Estimates, from a fitted model

Recall that the ML-estimated band gap energy of Ca2AgYPbSe5 is 1.6 electron volts.

Recall that the ML-estimated band gap energy of Li3Sb0.01P0.99S4 is 3.6 electron volts.

Recall that the ML-estimated band gap energy of Rb3Sb1.5Bi0.5Br9 is 2.3 electron volts.

Recall that the ML-estimated coefficient of thermal conductivity of H10C2Br2O5 is 1.45 W m⁻¹ K⁻¹.

Recall that the ML-estimated band gap energy of RbEr2Si0.15As0.85S7 (C2/c, #15) is 2.5 electron volts.

Recall that the ML-estimated atomic volume of TbH3 is 9.70 Å³.

Recall that the ML-estimated elastic constant C11 of Al14In5Sb19 is 66 GPa.

Recall that the ML-estimated atomic volume of B4MnS6O is 17.78 Å³.